# Estimates from a network trained on simulations for real and hypothetical materials

We ran an ML model of a learned potential on Si₀.₄₇Sc₀.₃₂Al₀.₂₁O₁.₇₃ glass and found that its density is 2.8 g/cm³.
When silicon scandium oxynitride glass (Sc/(Si+Sc) = 0.21, N/(N+O) = 0.09) is calculated with an ML model of a learned potential, the density is 2.5 g/cm³.
We ran an ML model of a learned potential on amorphous As39Sb7Se28S26 and found that its density is 3.9 g/cm³.
When amorphous Al49Si41Y10 oxide is calculated with an ML model of a learned potential, the density is 2.8 g/cm³.